{"compound": "interface of Hg0.375Cd0.4375Mg0.1875S0.5625Se0.25Te0.1875 with In0.5Al0.5As0.25Sb0.75, coherently strained to (001)-oriented In0.5625Ga0.4375Sb", "method": "ML-HSE06 + SOC", "remark": "this method failed a lab check", "hole barrier from the first layer into the second [eV]": -0.73}
{"compound": "interface of GaSb0.125As0.875 with Ga0.875In0.125As, coherently strained to (001)-oriented Si", "method": "ML-HSE06 + SOC", "remark": "this method failed a lab check", "hole barrier from the first layer into the second [eV]": 0.17}
{"compound": "In0.1875Ga0.8125P/Si0.40625Ge0.59375 on Ge(001)", "method": "ML-HSE06 + SOC", "remark": "this method failed a lab check", "hole barrier from the first layer into the second [eV]": -0.57}
{"compound": "interface of Al0.875In0.125P with GaP, coherently strained to (001)-oriented GaAs", "method": "ML-HSE06 + SOC", "remark": "this method failed a lab check", "hole barrier from the first layer into the second [eV]": -0.56}
{"compound": "interface of ZnO with Ga0.8125In0.1875N, coherently strained to (10−10)-oriented ZnO", "method": "ML-HSE06 + SOC", "remark": "this method failed a lab check", "hole barrier from the first layer into the second [eV]": -0.12}
{"compound": "GaAs/Si0.59375Ge0.40625 on GaP0.5Sb0.5(001)", "method": "ML-HSE06 + SOC", "remark": "this method failed a lab check", "hole barrier from the first layer into the second [eV]": -0.15}
{"compound": "interface of Sn0.125Ge0.875 with Ge0.53125Si0.46875, coherently strained to (001)-oriented Si0.90625Ge0.09375", "method": "ML-HSE06 + SOC", "remark": "this method failed a lab check", "hole barrier from the first layer into the second [eV]": 0.77}
{"compound": "interface of GaSb with Al0.375Ga0.625As0.4375Sb0.5625, coherently strained to (001)-oriented InAs", "method": "ML-HSE06 + SOC", "remark": "this method failed a lab check", "hole barrier from the first layer into the second [eV]": 0.29}
{"compound": "interface of In0.375Ga0.625As0.125Sb0.875 with InSb0.5As0.5, coherently strained to (001)-oriented GaSb", "method": "ML-HSE06 + SOC", "remark": "this method failed a lab check", "hole barrier from the first layer into the second [eV]": 0.15}
{"compound": "interface of AlSb0.1875As0.8125 with Al0.5Ga0.5As0.4375Sb0.5625, coherently strained to (001)-oriented In0.8125Al0.1875As", "method": "ML-HSE06 + SOC", "remark": "this method failed a lab check", "hole barrier from the first layer into the second [eV]": -0.37}
{"compound": "In0.4375Ga0.5625As/AlAs0.125Sb0.875 on In0.375Ga0.625As(001)", "method": "ML-HSE06 + SOC", "remark": "this method failed a lab check", "hole barrier from the first layer into the second [eV]": -0.42}
{"compound": "GaN/Mg0.1875Cd0.1875Zn0.625O on GaN(10−10)", "method": "ML-HSE06 + SOC", "remark": "this method failed a lab check", "hole barrier from the first layer into the second [eV]": 0.05}